{"formula": "RbNdS2 (10-14)/LiI (100) stack, fit 2", "xc": "ML-r2SCAN+rVV10 with HSE06 band edges", "remark": "4f levels left out", "valence band offset Ev(RbNdS2) − Ev(LiI) [eV]": 0.17}
{"formula": "hexagonal GaN (10-10)/BaIn2O4 (101) (Pnma) stack", "xc": "ML-r2SCAN+rVV10 with HSE06 band edges", "valence band offset Ev(GaN) − Ev(BaIn2O4) [eV]": 1.34}
{"formula": "NaF (100)/AgInO2 (01-12) stack, fit 3", "xc": "ML-r2SCAN+rVV10 with HSE06 band edges", "valence band offset Ev(NaF) − Ev(AgInO2) [eV]": -3.68}
{"formula": "LiCl (100)/trigonal SiO2 (10-10) stack", "xc": "ML-r2SCAN+rVV10 with HSE06 band edges", "valence band offset Ev(LiCl) − Ev(SiO2) [eV]": 0.97}
{"formula": "GaAs (110)/InTaO4 (110) stack", "xc": "ML-r2SCAN+rVV10 with HSE06 band edges", "valence band offset Ev(GaAs) − Ev(InTaO4) [eV]": 3.37}
{"formula": "Pna21 CdP2(100) on P42/mnm MgTa2O6(100)", "xc": "ML-r2SCAN+rVV10 with HSE06 band edges", "valence band offset Ev(CdP2) − Ev(MgTa2O6) [eV]": 3.27}
{"formula": "Ag3AsS4 (110)/La2O2Te (101) stack", "xc": "ML-r2SCAN+rVV10 with HSE06 band edges", "valence band offset Ev(Ag3AsS4) − Ev(La2O2Te) [eV]": -0.89}
{"formula": "I4/mmm Ba4As2O(001) on Fd-3m Si(100)", "xc": "ML-r2SCAN+rVV10 with HSE06 band edges", "valence band offset Ev(Ba4As2O) − Ev(Si) [eV]": -0.25}
{"formula": "F-43m ErAuSn(110) on P63/mmc BaAgP(0001)", "xc": "ML-r2SCAN+rVV10 with HSE06 band edges", "remark": "4f levels left out", "valence band offset Ev(ErAuSn) − Ev(BaAgP) [eV]": 0.11}
{"formula": "Fm-3m NaI(100) on I4/mcm KInTe2(211)", "xc": "ML-r2SCAN+rVV10 with HSE06 band edges", "valence band offset Ev(NaI) − Ev(KInTe2) [eV]": -1.33}
{"formula": "CuAlS2 (101)/BaTiF6 (01-12) stack, fit 2", "xc": "ML-r2SCAN+rVV10 with HSE06 band edges", "valence band offset Ev(CuAlS2) − Ev(BaTiF6) [eV]": 5.14}
{"formula": "Rb2O (110)/BaSiF6 (11-20) stack", "xc": "ML-r2SCAN+rVV10 with HSE06 band edges", "valence band offset Ev(Rb2O) − Ev(BaSiF6) [eV]": 6.08}
{"formula": "Y2Si2O7 (110)/InP (111)B stack", "xc": "ML-r2SCAN+rVV10 with HSE06 band edges", "valence band offset Ev(Y2Si2O7) − Ev(InP) [eV]": -3.08}
{"formula": "BaMg2As2 (10-11)/c-BN (110) stack", "xc": "ML-r2SCAN+rVV10 with HSE06 band edges", "valence band offset Ev(BaMg2As2) − Ev(BN) [eV]": 3.39}
{"formula": "I41/amd TaBO4(100) on P21 Te2O5(001)", "xc": "ML-r2SCAN+rVV10 with HSE06 band edges", "valence band offset Ev(TaBO4) − Ev(Te2O5) [eV]": 0.04}
{"formula": "Al2TiO5 (010)/Cu2O (110) stack", "xc": "ML-r2SCAN+rVV10 with HSE06 band edges", "valence band offset Ev(Al2TiO5) − Ev(Cu2O) [eV]": -3.19}